Estimated by a model fitted to DFT

Within ML-estimated HSE06, diffusing Ni interstitials with charge +1 in HfO2 (polar orthorhombic) is found to have a migration barrier of 1.69 eV.